Surrogate-model predictions

Ti2AlN(0001)/Yb(111) junction / ML-predicted r2SCAN+rVV10 / separation work: 2.65 J/m²
PdGa(100)/YN(100) junction / ML-predicted r2SCAN+rVV10 (remark: this method failed a lab check: work of separation) / separation work: 1.81 J/m²